Within ML-DFT-r2SCAN, amorphous Co53Ge12P35 (remark: a learned potential made the glass) is found to have a formation energy per atom (E_form) of -0.2 eV atom⁻¹.

amorphous Al0.8B0.13Mg0.07O1.465 was studied in ML-r2SCAN+rVV10 (remark: a learned potential made the glass), where its formation energy per atom (E_form) equals -3.1 eV atom⁻¹.

amorphous Ge0.65B0.35O1.825 was studied in ML-r2SCAN+rVV10 (remark: a learned potential made the glass), where its formation energy per atom (E_form) equals -2.0 eV atom⁻¹.

amorphous Zr41La38Hf21 oxynitride with 12% N was studied in ML-r2SCAN+rVV10 (remark: a learned potential made the glass), where its formation energy per atom (E_form) equals -3.5 eV atom⁻¹.

Within ML-r2SCAN+rVV10, amorphous Ge21S29Sb50 (remark: a learned potential made the glass) is found to have a formation energy per atom (E_form) of 0.0 eV atom⁻¹.

amorphous Hf0.83Te0.17O2 was studied in ML-r2SCAN+rVV10 (remark: a learned potential made the glass), where its formation energy per atom (E_form) equals -3.3 eV atom⁻¹.

Within ML-r2SCAN+rVV10, amorphous Y70Hf15Ni8Al7 oxynitride with 48% N (remark: a learned potential made the glass) is found to have a formation energy per atom (E_form) of -2.6 eV atom⁻¹.

Within ML-r2SCAN+rVV10, amorphous Hf60Ti31Zr9 oxide (remark: a learned potential made the glass) is found to have a formation energy per atom (E_form) of -3.6 eV atom⁻¹.